Rough figures, taken from calculations and perturbed at random

approximate HSE06 predicts that the Ba_Hf-Sc_Hf complex in monoclinic HfO2 (P21/c) has a binding energy (positive if they attract) (Ba_Hf(-2) + Sc_Hf(-1) → Ba_Hf–Sc_Hf(-3)) of -0.29 eV.